Neural-network predictions for possibly hypothetical materials (not first-principles results).

non-crystalline Al0.69Sn0.31O1.66 was studied in ML-r²SCAN+rVV10 (remark: a learned potential made the glass), where its Young's modulus equals 156 GPa.
non-crystalline Hf0.74Zn0.15Ti0.11O1.85 was studied in ML-r²SCAN+rVV10 (remark: a learned potential made the glass), where its Young's modulus equals 140 GPa.
amorphous In14As9Se67Te10 was studied in ML-r²SCAN+rVV10 (remark: a learned potential made the glass), where its Young's modulus equals 19.6 GPa.
Within ML-r²SCAN+rVV10, amorphous Ti72Ni17Ge11 oxide (remark: a learned potential made the glass) is found to have a Young's modulus of 115 GPa.